Values estimated by a neural network for known or invented materials (not simulated directly).

Task: estimate the ML-r2SCAN+rVV10 result for double-layer La2PCl2 (remark: this method failed a lab check).
Answer: work of separation 0.212 J/m2

Q: What does ML-r2SCAN with HSE06 band edges give for Nb3In/β-Ga2O3(001) (remark: this method failed a lab check)?
A: The n-type barrier height is 0.23 eV.

Q: What does an ML model of a dielectric-dependent hybrid + SOC give for BaTi0.5Sn0.5O3/PbSn0.25Zr0.75O3, pseudomorphic on Ba0.5Sr0.5Hf0.75Ti0.25O3(001) (remark: this method failed a lab check)?
A: The VBO (BaSn0.5Ti0.5O3 − PbZr0.75Sn0.25O3) is -0.91 eV.

Task: estimate the ML-DFT-r2SCAN result for a dilute Sn solute in Cu in Fm-3m.
Answer: solution energy E_sol (elemental solute reference) 0.53 eV

Q: What does ML-DFT-r2SCAN give for SrTi2Fe8Si6 in P4_2/mnm?
A: The formation energy from the elements is -0.32 eV per atom.

Q: What does ML-r2SCAN+rVV10 give for W(110) on SrO-ended SrTiO3(001) (cubic perovskite structure) (remark: this method failed a lab check)?
A: The work of separation is 1.15 J/m2.

Q: What does ML-r2SCAN with HSE06 band edges give for LaNi3/diamond(001) (remark: this method failed a lab check)?
A: The n-type barrier height is 4.19 eV.

Task: estimate the ML-r2SCAN+rVV10 with HSE06 band edges result for Pnma K2SO4(100) on Fm-3m Rb2Se(111).
Answer: VBO (K2SO4 − Rb2Se) -2.91 eV

Q: What does ML-DFT-r2SCAN give for CoAl31O48 in C2?
A: The elastic shear modulus is 159 GPa.

Task: estimate the ML model of a learned potential result for amorphous SbSe.
Answer: density (d) 5.38 g/cm3

Task: estimate the ML-DFT-HSE06 result for Cd_{Si} in CdAu2SiS4 in I-42d (remark: further charges may be stable).
Answer: (0/+1) CTL above the VBM 0.16 eV

Q: What does ML-r2SCAN, from the Fermi surface give for ScGa2H2 in P-3m1?
A: The ⟨ħω_p⟩ is 4.66 eV.